Output of a DFT surrogate (not simulated directly).

At the ML-r2SCAN+rVV10, from the Fermi surface level, Y4GeSe3 in Cmmm, #65 shows an average Drude plasma frequency of 4.30 eV. According to ML-r2SCAN, Ni2As in P4/nmm, #129 has a plasma frequency of 4.80 eV.